- MgV₃As₄ (R3̄m): ML-r2SCAN meta-GGA absorption of a small sphere in water (400 to 700 nm) 11.9 μm²/μm³
- Sc₂Nb₃In₉Sn₁₂ (Pc): ML-r2SCAN meta-GGA absorption of a small sphere in water (400 to 700 nm) 9.8 μm²/μm³
- Hf₂HgSeS₂ (Pmma): ML-r2SCAN meta-GGA absorption of a small sphere in water (400 to 700 nm) 15.8 μm²/μm³
- Ga2Pt3 (C2/m): ML-r2SCAN meta-GGA absorption of a small sphere in water (400 to 700 nm) 16.9 μm²/μm³
- MgCoZn2 (P4/mmm): ML-r2SCAN meta-GGA absorption of a small sphere in water (400 to 700 nm) 11.5 μm²/μm³
- CuIrTe₆ (R3̄): ML-r2SCAN+rVV10 absorption of a small sphere in water (400 to 700 nm) 12.8 μm²/μm³
- La₂Sn₃Zn₂ (C2/m): ML-r2SCAN meta-GGA absorption of a small sphere in water (400 to 700 nm) 13.1 μm²/μm³
- BaLa2Al2 (Cmc21): ML-r2SCAN+rVV10 absorption of a small sphere in water (400 to 700 nm) 19.9 μm²/μm³
- Cu₃NiTe₈ (R3̄): ML-r2SCAN+rVV10 absorption of a small sphere in water (400 to 700 nm) 17.2 μm²/μm³
- ZnCd (P4/nmm): ML-r2SCAN meta-GGA absorption of a small sphere in water (400 to 700 nm) 5.78 μm²/μm³
- Mg₂Ta₃Mn₄VZn₆Pt₈ (Pmmn): ML-r2SCAN meta-GGA absorption of a small sphere in water (400 to 700 nm) 13.3 μm²/μm³
- La₈AlZn₂CoNi₄Au₃ (R3̄m): ML-r2SCAN meta-GGA absorption of a small sphere in water (400 to 700 nm) 19.0 μm²/μm³
- SrLaPd2Ge4 (Amm2): ML-r2SCAN meta-GGA absorption of a small sphere in water (400 to 700 nm) 20.3 μm²/μm³
- WRe₂O₆ (P4₂/mnm): ML-r2SCAN meta-GGA absorption of a small sphere in water (400 to 700 nm) 24.2 μm²/μm³
- TiNi₅MoP₅ (P3m1): ML-r2SCAN meta-GGA absorption of a small sphere in water (400 to 700 nm) 13.2 μm²/μm³
- ScZrNi10 (Pmmm): ML-r2SCAN meta-GGA absorption of a small sphere in water (400 to 700 nm) 14.2 μm²/μm³
- V₂BN (R3̄m): ML-r2SCAN meta-GGA absorption of a small sphere in water (400 to 700 nm) 14.1 μm²/μm³
- Au₂GeV₂Se₄ (P2₁/c): ML-r2SCAN+rVV10 absorption of a small sphere in water (400 to 700 nm) 11.6 μm²/μm³
- Ba4LaB3N6 (Im-3m): ML-r2SCAN meta-GGA absorption of a small sphere in water (400 to 700 nm) 5.56 μm²/μm³
- AsPdPtSe (P1): ML-r2SCAN meta-GGA absorption of a small sphere in water (400 to 700 nm) 14.7 μm²/μm³
- Hf2Mg3Zn3 (I-42d): ML-r2SCAN meta-GGA absorption of a small sphere in water (400 to 700 nm) 15.4 μm²/μm³
- Ba₂Zn₄GaSn₃ (P4̄m2): ML-r2SCAN meta-GGA absorption of a small sphere in water (400 to 700 nm) 12.1 μm²/μm³
- In5Re4Si15W6 (P2/m): ML-r2SCAN meta-GGA absorption of a small sphere in water (400 to 700 nm) 6.38 μm²/μm³
- CaAg₄In (F4̄3m): ML-r2SCAN meta-GGA absorption of a small sphere in water (400 to 700 nm) 18.4 μm²/μm³